Crystal  Symmetry  Case  Theory  Remark  Result
a-B₃₅C₁₀N₃₅H₂₀ (1.964 g/cc)  -  -  ML-r2SCAN  a learned potential made the glass  ε(0) 5.6
Y₃Al₆SbTe₁₂  P1̄, #2  (001)-oriented surface  ML-r2SCAN  -  surface energy σ 0.2 J m⁻²
Ba₃MoS₆  P2₁/c, #14  -  ML-r2SCAN  -  static dielectric constant ε0 31
Ba₂TeO₅  Pnma, #62  -  ML-r2SCAN  -  clamped-ion dielectric permittivity ε(∞) 3.7
GaPHCl  P3̄m1, #164  (101̄0)-oriented surface, from the bulk band edges  ML-HSE06  -  ionization potential (IP) 6.8 eV
β-Al₀.₇₅In₀.₅Ga₀.₇₅O₃/β-In₀.₅Al₁.₅O₃ interface grown on β-Al₀.₂₅Ga₁.₇₅O₃(010)  -  -  an ML model of a dielectric-dependent hybrid + spin-orbit coupling  this method failed a lab check  valence-band edge of β-Al₀.₇₅In₀.₅Ga₀.₇₅O₃ above that of β-Al₁.₅In₀.₅O₃ 0.3 eV
Mn3SiO8  C2/m  -  ML-r²SCAN+U  -  compression modulus 260 GPa
Rb₂SnSe₂O  Cmc2₁, #36  -  ML-r²SCAN and r²SCAN+rVV10  -  clamped-ion dielectric permittivity ε(∞) 3.8
BaCaAuRu  Amm2, #38  -  ML-r2SCAN  -  plasma energy ħω_p 2.6 eV
HgO  I4/m  -  ML-r2SCAN  -  effective mass of holes 1.7 m₀
yttrium cyanamide (Y₂(CN₂)₃)  C2/m, #12  Pt at an interstitial site  ML-HSE06  further charges may be stable  charge-state transition level (0/+1) referenced to the VBM 1.6 eV
SrMn3O4  I4/mmm  (102) surface  ML-r2SCAN  -  ionization potential (IP) 3.1 eV
NbAsS₅  C2/c, #15  -  ML-r²SCAN+rVV10  -  shear modulus G 10 GPa
Sc₄AuBi  Pnma, #62  -  ML-r2SCAN  -  predicted energy gap 0.0 eV
Ca₀.₅Ba₀.₅TiO₃/BiScO₃ interface grown on BaSn₀.₅Ge₀.₅O₃(001)  -  -  an ML model of a dielectric-dependent hybrid + spin-orbit coupling  this method failed a lab check  valence-band edge of Ba₀.₅Ca₀.₅TiO₃ above that of BiScO₃ -0.7 eV
La₃YN₄  C2/m, #12  -  ML-r2SCAN  -  predicted energy gap 0.4 eV
Sn(100)/WO₃(1̄01) interface  -  -  ML-r²SCAN+rVV10 with HSE06 band edges  -  electron injection barrier 0.0 eV
a-Ge₂Sc₂O₇ on SiGe  -  -  ML-r²SCAN with hybrid band edges  a learned potential made the glass; this method failed a lab check  CBO (Ge₂Sc₂O₇ minus SiGe) 1.4 eV
NbC(100)–1L-PtTe₂ interface  -  -  ML-r²SCAN+rVV10 with HSE06 band edges  this method failed a lab check  electron injection barrier 0.5 eV
C₈H₁₂CuN₂O₈S₂  P2₁/c, #14  -  ML-r²SCAN+rVV10  -  effective mass of holes 11 m₀
BaAl₂SiO₆  Cc, #9  -  ML-r2SCAN  -  predicted energy gap 5.1 eV
Cd₀.₅₆₂₅Zn₀.₄₃₇₅Se/In₀.₁₂₅Al₀.₈₇₅As₀.₉₃₇₅Sb₀.₀₆₂₅ interface grown on Zn₀.₃₇₅Cd₀.₆₂₅Se(001)  -  -  ML-HSE06 + spin-orbit coupling  this method failed a lab check  valence-band edge of Zn₀.₄₃₇₅Cd₀.₅₆₂₅Se above that of In₀.₁₂₅Al₀.₈₇₅As₀.₉₃₇₅Sb₀.₀₆₂₅ -0.7 eV
bcc columbium  -  dilute Mo solute  ML-r2SCAN  -  heat of solution ΔH_sol from the pure element -0.3 eV
SrZn2As2  I4/mmm  -  ML-r2SCAN  -  electron band mass 0.25 m₀
C4H9CaCl2F3O11  P-1  -  ML-r²SCAN+rVV10  -  ΔEf -1.0 eV atom⁻¹
amorphous 78GeO₂·9.9Ga₂O₃·12.1ZnO  -  -  ML-r2SCAN  a learned potential made the glass  ε(0) 8
Pbca HfO2(010) on P6/mmm YbSi2(11-20)  -  -  ML-r²SCAN+rVV10  this method failed a lab check  work of separation (WoS) 1.7 J m⁻²
copper gallium ditelluride (CuGaTe₂)  I4̄2d, #122  Cu and Ga on each other's sites, charge: 0  ML-r²SCAN+rVV10  -  formation energy of a close antisite pair 0.9 eV
W₂GaC  P6₃/mmc, #194  (112̄0)-oriented surface  ML-RPBE  -  ΔE_N (RPBE) -1.0 eV
In₃AlAs₄  P4̄3m, #215  H at an interstitial site  an ML model of the study of a defect (r²SCAN+rVV10, against HSE06's band edges)  further charges may be stable  defect formation enthalpy at mid-gap EF under the growth conditions most favourable to the defect 1.8 eV
a-P₁₅Se₈₅  -  -  ML-r²SCAN with HSE06's shift  a learned potential made the glass; this method failed a lab check  predicted optical band gap Eg from the Tauc plot 1.5 eV
LiV₂O₅  P1, #1  Li vacancy hopping, ion charge: 2, path: the easiest  ML-r²SCAN on a learned potential's paths  -  Em 0.8 eV